Formula; Theory; Remark; Result
interface of YAlxSc1−xO3 (x = 0.5) with BaxSr1−xGeO3 (x = 0.5), strained to NaSbO3 (001); an ML model of a dielectric-dependent hybrid+SOC; this method failed a lab check; valence band lineup (YAl0.5Sc0.5O3 measured from Ba0.5Sr0.5GeO3) -0.23 eV
K0.5Na0.5Ta0.5Sb0.5O3/CaZrO3 on CaSnO3(001); an ML model of a dielectric-dependent hybrid+SOC; this method failed a lab check; valence band lineup (K0.5Na0.5Ta0.5Sb0.5O3 measured from CaZrO3) -0.21 eV
Ba0.5Sr0.5Zr0.25Hf0.75O3/PbZr0.25Ti0.75O3 on BiScO3(001); an ML model of a dielectric-dependent hybrid+SOC; this method failed a lab check; valence band lineup (Ba0.5Sr0.5Zr0.25Hf0.75O3 measured from PbZr0.25Ti0.75O3) -1.41 eV
β-In0.25Ga1.75O3/β-AlIn0.25Ga0.75O3 on β-Al0.25Ga1.75O3(−201); an ML model of a dielectric-dependent hybrid+SOC; this method failed a lab check; valence band lineup (β-In0.25Ga1.75O3 measured from β-AlIn0.25Ga0.75O3) 0.20 eV
interface of AgNbO3 with Sr0.5Ca0.5Sn0.25Ti0.75O3, strained to AgSbO3 (001); an ML model of a dielectric-dependent hybrid+SOC; this method failed a lab check; valence band lineup (AgNbO3 measured from Sr0.5Ca0.5Sn0.25Ti0.75O3) 0.98 eV
interface of KxAg1−xSbO3 (x = 0.5) with LaGaO3, strained to La0.5Bi0.5Ga0.75In0.25O3 (001); an ML model of a dielectric-dependent hybrid+SOC; this method failed a lab check; valence band lineup (K0.5Ag0.5SbO3 measured from LaGaO3) 0.53 eV
interface of BaxCa1−xSnO3 (x = 0.5) with Ca0.5Pb0.5Hf0.25Ge0.75O3, strained to SrTiO3 (001); an ML model of a dielectric-dependent hybrid+SOC; this method failed a lab check; valence band lineup (Ba0.5Ca0.5SnO3 measured from Ca0.5Pb0.5Hf0.25Ge0.75O3) -1.77 eV
interface of AgNbO3 with LaAlO3, strained to La0.5Bi0.5GaO3 (001); an ML model of a dielectric-dependent hybrid+SOC; this method failed a lab check; valence band lineup (AgNbO3 measured from LaAlO3) 0.90 eV
interface of β-AlGaO3 with β-Al0.25In0.25Ga1.5O3, strained to β-Al1.25In0.5Ga0.25O3 (−201); an ML model of a dielectric-dependent hybrid+SOC; this method failed a lab check; valence band lineup (β-AlGaO3 measured from β-Al0.25In0.25Ga1.5O3) -0.27 eV
interface of KNbO3 with La0.5Bi0.5In0.5Y0.5O3, strained to BaZrO3 (001); an ML model of a dielectric-dependent hybrid+SOC; this method failed a lab check; valence band lineup (KNbO3 measured from La0.5Bi0.5In0.5Y0.5O3) -0.18 eV
interface of SrZrO3 with BaZrxSn1−xO3 (x = 0.75), strained to SrTiO3 (001); an ML model of a dielectric-dependent hybrid+SOC; this method failed a lab check; valence band lineup (SrZrO3 measured from BaZr0.75Sn0.25O3) 0.02 eV
interface of KNbO3 with Sr0.5Pb0.5Hf0.75Sn0.25O3, strained to KNbO3 (001); an ML model of a dielectric-dependent hybrid+SOC; this method failed a lab check; valence band lineup (KNbO3 measured from Sr0.5Pb0.5Hf0.75Sn0.25O3) -0.69 eV
interface of β-AlxIn1−xGaO3 (x = 0.75) with β-(AlxIn1−x)2O3 (x = 0.75), strained to β-Ga2O3 (001); an ML model of a dielectric-dependent hybrid+SOC; this method failed a lab check; valence band lineup (β-Al0.75In0.25GaO3 measured from β-Al1.5In0.5O3) 0.23 eV
LaScO3/K0.5Ag0.5TaO3 on KNbO3(001); an ML model of a dielectric-dependent hybrid+SOC; this method failed a lab check; valence band lineup (LaScO3 measured from K0.5Ag0.5TaO3) -0.20 eV
interface of β-(InxGa1−x)2O3 (x = 0.125) with β-Al1.25In0.25Ga0.5O3, strained to β-Al0.75Ga1.25O3 (001); an ML model of a dielectric-dependent hybrid+SOC; this method failed a lab check; valence band lineup (β-In0.25Ga1.75O3 measured from β-Al1.25In0.25Ga0.5O3) 0.25 eV
interface of NaNbO3 with BaxSr1−xTiO3 (x = 0.5), strained to GdScO3 (001); an ML model of a dielectric-dependent hybrid+SOC; this method failed a lab check; valence band lineup (NaNbO3 measured from Ba0.5Sr0.5TiO3) -0.24 eV